Machine-learning estimates, not calculations

Crystal; Functional; Remark; Interfacial work of separation [J m-2]
orthorhombic PdGe (111) on top of orthorhombic NbB (001); ML-predicted r2SCAN+rVV10; -; 3.2
tetragonal CuAl₂ (110) on top of cubic BaF₂ (110); ML-predicted r2SCAN+rVV10; this method failed a lab check: work of separation; 0.84
Fm-3m DyH2(111) on Cmcm Pd3S(111); ML-predicted r2SCAN+rVV10; -; 2.65
cubic ZrRh₃ (110) on top of monoclinic Sr₂Ru₃O₁₀ (101̄); ML-predicted r2SCAN+rVV10; -; 4.37
RhSi (001) (FeSi type)/Pb (111) interface; ML-predicted r2SCAN+rVV10; this method has passed no lab check, and failed one on pairs that react; 1.45
cubic TiRu (100) on top of cubic Ir (111); ML-predicted r2SCAN+rVV10; -; 5.8
tetragonal TlAlF₄ (001) on top of t-HfO₂ (001); ML-predicted r2SCAN+rVV10; -; 0.39
tetragonal NbP (101) on top of monoclinic Zn₂V₂O₇ (021); ML-predicted r2SCAN+rVV10; this method failed a lab check: work of separation; 1.57